ML estimates (not first-principles results).

PtIrRhCo3 (R3, No. 146); ML-r²SCAN; phonon-limited resistivity at 300 K 18.7 μΩ cm
La (001) on a TiO2 (100) (rutile structure) substrate; ML-r2SCAN+rVV10 with HSE06 band edges; electron barrier 0.29 eV
ScSi (001) [Cmcm]/KI (100) [Fm-3m] interface; ML-r2SCAN+rVV10 with HSE06 band edges (remark: this method failed a lab check); electron barrier 1.29 eV
CaCsSiTe3 (P-31m, No. 162); ML-r2SCAN+rVV10; mean electron effective mass 0.49 m_e
In0.625Al0.375As0.6875P0.3125–GaSb heterointerface, (001) orientation, at the in-plane lattice constant of GaSb; ML-HSE06 with spin–orbit coupling (remark: this method failed a lab check); electron barrier from the first layer into the second 0.34 eV
LuB2 on Si(110); ML-r2SCAN with HSE06 band edges (remark: this method failed a lab check); electron barrier 0.49 eV
ZnCdSe (12.5% Zn)–InAsP (87.5% P) heterointerface, (001) orientation, at the in-plane lattice constant of ZnSe; ML-HSE06 with spin–orbit coupling (remark: this method failed a lab check); hole barrier from the first layer into the second -0.41 eV
Ta4Ni4La3O2 (I4/mmm, No. 139); ML-GGA-PBEsol; predicted band gap 0.00 eV
amorphous SiO2 covered by GaZr; ML-r²SCAN (remark: a learned potential made the glass); unrelaxed work of separation 1.08 J/m²
Al2MnNiO6 (P21/c, No. 14); ML-r²SCAN; bulk modulus 221 GPa
Pt2Si3 (P-4m2); ML-r²SCAN; plasma energy in r2SCAN 5.38 eV
Ta5Ge3 (I4/mcm, No. 140), (3 1 0) face; ML-r²SCAN; work function 4.15 eV
Li2HgMnTe2S2 (R3); ML-r2SCAN+rVV10; bulk modulus 34.1 GPa
HgLi4P2 (Cc, No. 9), (1 0 -2) face; ML-r2SCAN+rVV10; ionization energy 3.76 eV
Ba2SiCN4 (Pnma, No. 62); ML-r²SCAN; electronic permittivity by r2SCAN 4.22
V (P6/mmm, No. 191), neutral lattice vacancy (Va_V), V-rich conditions; ML-r²SCAN; formation energy 2.81 eV